Estimates, from a fitted model

entry: F-43m AlCoP2 | ML-estimated highest phonon frequency | 13.5 THz

NiSO3    ML-estimated highest zone-centre phonon frequency    1051 cm⁻¹

Correction: the ML-estimated maximum zone-centre phonon frequency of CuHf2N3 is 640 cm⁻¹.

fwiw the ML-estimated highest zone-centre phonon frequency of Na2Pr2Ti3O10 is 878 cm⁻¹

Answer: the room-temperature ML-estimated highest phonon frequency ω_max of Nd2Sn0.8Pb0.2S5 is 350 wavenumbers.

In addition, the ML-estimated highest zone-centre phonon frequency of K2P3O8 is 1300 cm^-1.

Ba2Nb2O7 (Cmc21) is characterized by an ML-estimated highest Γ-point phonon frequency of 803 cm⁻¹.